ML-r2SCAN+rVV10 predicts that VPtI [P4/nmm] has a formation energy per atom of -0.4 eV/atom. ML-r2SCAN+U+rVV10 predicts that AlC(CH)·H2C [P21/c] has a bulk modulus B0 of 25 GPa. ML-r2SCAN+rVV10 gives trigonal HfS2(0001) grown on cubic MgAu(111) (remark: this method failed a lab check) a work per unit area to separate the interface into two free surfaces of 0.8 J/m^2. ML-r2SCAN+rVV10 predicts that Vac(Se)^0 in copper aluminum selenide CuAlSe2 [Pmc2_1] (Se-rich) has a formation energy of 3.2 eV. ML-r2SCAN+rVV10 gives Lu4As3S [P6_3/mmc] an intraband plasma frequency of 3.3 eV. ML-r2SCAN gives CaZr15C8 [Cm] a formation energy per atom of -0.6 eV/atom. ML-r2SCAN+rVV10 gives Ge5Se3S7 [C2/c] a formation energy per atom of -0.3 eV/atom. ML-r2SCAN gives intermetallic Y4FeSn12 [Im-3m] a bulk modulus B0 of 64 GPa. ML-HSE06 gives BaB3Pd4O12 [Im-3] an estimated VBM–CBM gap of 0.0 eV. ML-r2SCAN gives the ZrNi/F-terminated diamond(110) metal-semiconductor junction an interfacial energy per unit area (γ_int) of -4.0 J/m^2. ML-r2SCAN predicts that intermetallic LaPtCu2(32-51) surface [R3m] has a specific surface energy of 1.2 J/m^2. ML-r2SCAN predicts that the calcium iridium boride CaIr4B4 [P4_2/n] has a formation energy per atom of -0.5 eV/atom. ML-r2SCAN predicts that the Ca–Sc antisite pair in calcium scandium selenide CaSc2Se4 [Pna2_1] (charge: 0) has a defect formation energy E_form of a closely spaced antisite pair of 1.0 eV. ML-r2SCAN and r2SCAN+rVV10 gives the potassium cadmium bismuth iodide K4Cd2BiI11 [Im-3] a clamped-ion dielectric permittivity ε(∞) of 4.1. ML-HSE06 gives Cl(O) in Hg2GeO4 [Fddd] (remark: further charges may be stable) a (0/-) charge transition level above the VBM of 2.4 eV. ML-r2SCAN+U gives Sr2Ge2CuFeO6 [Pnc2] an estimated VBM–CBM gap of 1.5 eV.